Estimates for ideal, clean interfaces

## SrIn2P2 (0001) on top of CaMg2Bi2 (0001)
surrogate r²SCAN+rVV10 results
work of separation W_sep: 1.1 J/m²

## Tl2PtCl6 (110) on top of OsSi (110)
surrogate r²SCAN+rVV10 results
work of separation W_sep: 0.9 J/m²

## HfMo2 (110) on top of CuInS2 (110)
surrogate r²SCAN+rVV10 results
remark: this method failed a lab check: work of separation
work of separation W_sep: 3.23 J/m²

## Zn3Mo2O9 (001) on top of MgTe (11-20)
surrogate r²SCAN+rVV10 results
work of separation W_sep: 1.21 J/m²

## Fe (111) on top of Ti2GaC (0001)
surrogate r²SCAN+rVV10 results
work of separation W_sep: 4.33 J/m²

## SrZnF4 (112) on top of GaAs (111)B
surrogate r²SCAN+rVV10 results
work of separation W_sep: 0.58 J/m²

## YZn (111) on top of Ti3AlC (111)
surrogate r²SCAN+rVV10 results
work of separation W_sep: 3.06 J/m²

## MoN (11-20) on top of Ca3Ti2O7 (110)
surrogate r²SCAN+rVV10 results
remark: this method failed a lab check: work of separation
work of separation W_sep: 1.77 J/m²

## I4/mcm V5Si3(100) on Im-3m Na(100)
surrogate r²SCAN+rVV10 results
work of separation W_sep: 1.38 J/m²

## CuS (0001) on top of TaS2 (0001)
surrogate r²SCAN+rVV10 results
work of separation W_sep: 0.91 J/m²

## RbSmS2 (10-14) on top of KHoS2 (10-14)
surrogate r²SCAN+rVV10 results
work of separation W_sep: 1.07 J/m²

## interface between La (001) and ζ-Fe2N-structured W2C (111)
surrogate r²SCAN+rVV10 results
remark: this method has passed no lab check, and failed one on pairs that react
work of separation W_sep: 3.13 J/m²